Surrogate-model predictions

* Pm-3m YZn(110) on F-43m ZnSe(110): ML-estimated r2SCAN+rVV10 (remark: this method failed a lab check: work of separation) work of separation (WoS) 1.62 J m-2
* L12 VRh3(111) grown on 4H-CdBr2(0001) [4H polytype]: ML-estimated r2SCAN+rVV10 (remark: this method failed a lab check: work of separation) work of separation (WoS) 0.47 J m-2
* monoclinic ScTaO4(010) grown on monoclinic HgCdO2(11-1): ML-estimated r2SCAN+rVV10 work of separation (WoS) 1.19 J m-2
* P63/mmc Tm(0001) on Fm-3m ScB12(111): ML-estimated r2SCAN+rVV10 work of separation (WoS) 4.94 J m-2
* F-43m CdS(110) on P21/c Ca3WO6(10-1): ML-estimated r2SCAN+rVV10 work of separation (WoS) 1.04 J m-2
* defect chalcopyrite ZnAl2Te4(100) grown on stannite Ag2ZnSnS4(110): ML-estimated r2SCAN+rVV10 work of separation (WoS) 0.45 J m-2
* monoclinic XeF4(10-2) grown on orthorhombic KNbO3(010): ML-estimated r2SCAN+rVV10 work of separation (WoS) 1.55 J m-2
* orthorhombic Cu3Sn(100) grown on L12 NbRh3(110): ML-estimated r2SCAN+rVV10 work of separation (WoS) 3.44 J m-2
* wurtzite CuI(10-10) grown on β-PbF2(111): ML-estimated r2SCAN+rVV10 work of separation (WoS) 0.38 J m-2
* cubic ZrRu(100) grown on MoSi2-type TaNi2(112): ML-estimated r2SCAN+rVV10 work of separation (WoS) 5.97 J m-2
* hexagonal MoC(10-10) grown on CrB-type TaB(010): ML-estimated r2SCAN+rVV10 work of separation (WoS) 5.75 J m-2
* hexagonal TiSe(10-10) grown on tetragonal BaO2(001): ML-estimated r2SCAN+rVV10 (remark: this method failed a lab check: work of separation) work of separation (WoS) 0.46 J m-2
* cubic GaAs(110) grown on cubic CrN(100): ML-estimated r2SCAN+rVV10 work of separation (WoS) 0.72 J m-2
* tetragonal Ta2Si(112) grown on hexagonal WSe2(0001): ML-estimated r2SCAN+rVV10 (remark: this method failed a lab check: work of separation) work of separation (WoS) 1.14 J m-2
* cubic YMg(100) grown on cubic ZnSe(110): ML-estimated r2SCAN+rVV10 (remark: this method failed a lab check: work of separation) work of separation (WoS) 2.03 J m-2
* hexagonal Pt2B(0001) grown on rhombohedral Ti2O3(0001): ML-estimated r2SCAN+rVV10 work of separation (WoS) 2.81 J m-2